Surrogate-model predictions

## Fm-3m LaH2(111) on Cmcm YSi(010)
ML-predicted r2SCAN+rVV10 results
work of separation: 1.16 J/m²

## β-Li3Sb(111)/cubic Na2Se(111) interface
ML-predicted r2SCAN+rVV10 results
work of separation: 0.67 J/m²

## P-3m1 SiTe2(0001) on P63/mmc V2AlC(10-10)
ML-predicted r2SCAN+rVV10 results
work of separation: 1.3 J/m²

## Pm-3n Mo3Ge(111) on P-6m2 NbN(10-10)
ML-predicted r2SCAN+rVV10 results
work of separation: 3.13 J/m²